The following values are all machine-learning estimates of the named functional's results, rather than calculations or measurements. Some random noise has been added.

In this work, the interfacial work of separation (both surfaces relaxed, impurity retained by the one that binds it more strongly) for Co(0001) bonded to pseudobrookite-structured Ta₃N₅(011) with 1.4e15 boron atoms per square centimetre in between (remark: this method failed its lab check) at the surrogate r2SCAN+rVV10 level is 1.9 J m⁻².
Result for the interface between Ni(111) and rock salt-structured ZrN(110) containing fluorine at 0.47 monolayer coverage (remark: this method has passed no lab check, and failed one on pairs that react), surrogate r2SCAN+rVV10 level, interfacial work of separation: 0.31 J m⁻².
In this work, the binding energy Eb for neutral pair from neutral constituents (energy released on pairing) for a complex of Mo incorporated on the Zr sublattice and P incorporated on the O sublattice (MoZr–PO) in monoclinic ZrO2 at the surrogate HSE06 level is 1.8 eV.
Modelling the Cd(0001)/lithium niobate-structured LiNbO₃(112̄0) stack with a sheet density of 1.2e15 carbon atoms per cm² between the layers (remark: not checked against measurements) with surrogate r2SCAN, one finds that the work of adhesion (energy per area to part the interface into relaxed surfaces, leaving the impurity where the energy is lower) is about 0.3 J m⁻².
Here the binding energy (neutral pair from neutral constituents, energy cost of separating the pair) for a gallium substitutional on titanium complexed with a nitrogen substitutional on oxygen in anatase titanium dioxide is given by surrogate HSE06 as 0.1 eV.
What does surrogate HSE06 give for the E_b for neutral pair from neutral constituents (positive = bound) of Sc_{i}–Zn_{Si} in zinc-blende Si0.5Ge0.5 (alloy in an ordered configuration)? about 2.43 eV.
